Hf₂TeO₆ (P1̄, triclinic), (0 1 0)-oriented surface, from the bulk band edges
functional: ML-DFT-HSE06
valence band maximum below the vacuum level: 6.89 eV

Pb₂MgWO₆ (Fm3̄m, cubic), (2 1 1)-oriented surface, from the bulk band edges
functional: ML-DFT-r2SCAN
valence band maximum below the vacuum level: 6.57 eV

Ba₂SrUO₆ (P2₁/c, monoclinic), (1 0 1̄)-oriented surface, from the bulk band edges
functional: ML-DFT-HSE06
valence band maximum below the vacuum level: 6.18 eV

Rb2HfI6 (Fm-3m), (111) surface, from the bulk band edges
functional: ML-DFT-HSE06
valence band maximum below the vacuum level: 6.12 eV

Rb2Si2O5 (C2/c), (001) surface, from the bulk band edges
functional: ML-DFT-HSE06
valence band maximum below the vacuum level: 5.99 eV

Pb2O3 (Pnma), (101) surface, from the bulk band edges
functional: ML-DFT-HSE06
valence band maximum below the vacuum level: 5.81 eV

HgInGaS₄ (I4̄, tetragonal), (1 2 0)-oriented surface, from the bulk band edges
functional: ML-r2SCAN+rVV10
valence band maximum below the vacuum level: 6.70 eV

C₃H₁₂SNaO₈P₂ (P1̄, triclinic), (0 1 0)-oriented surface, from the bulk band edges
functional: ML-DFT-HSE06
valence band maximum below the vacuum level: 7.00 eV

YScAl₂O₆ (P3̄m1, trigonal), (0001)-oriented surface, from the bulk band edges
functional: ML-DFT-HSE06
valence band maximum below the vacuum level: 6.92 eV

ordered Zn₀.₇₅Cd₀.₂₅Se (P4̄3m, cubic), (1 0 0)-oriented surface, from the bulk band edges
functional: ML-DFT-r2SCAN
valence band maximum below the vacuum level: 5.64 eV

Co₈Ge₉Te₇ (P1, triclinic), (1 0 0)-oriented surface, from the bulk band edges
functional: ML-DFT-HSE06
valence band maximum below the vacuum level: 5.09 eV

MgCdGe₂O₆ (P1̄, triclinic), (0 0 1)-oriented surface, from the bulk band edges
functional: ML-DFT-HSE06
valence band maximum below the vacuum level: 7.62 eV